Estimates, from a fitted model

# ML-estimated θ_D [K]; ML-estimated ΔH_f [eV/atom]; ML-estimated bulk modulus B [GPa]
CuAsS3 = 251, -0.18, 29.1
GeRhSe = 385, -0.55, 135
La3Ni1.512Ti0.378Sn7 = 238, -0.70, 74
VNi2Au = 298, -0.09, 189
NdAuO3 = 323, -2.0, 129
YFe3B2Ru3 = 409, -0.30, 210
TmSiPd3 = 264, -0.9, 140
TaClV2 = 311, -0.60, 131
Li0.88Nb3N3.5O0.5 = 472, -1.3, 231
YCuTe2BrO6 = 261, -1.7, 42.3
SmNbFe3Ge10 = 403, -0.27, 123
Ce2AlSn2As (Pnma) = 233, -0.9, 68
NbPbTe2 = 142, -0.50, 49.5
YCu1.92Au0.08 = 238, -0.26, 86
NiKS3 = 242, -0.69, 24.9
Cu2.92Tl0.08BiSe4 (I-42m) = 192, -0.22, 59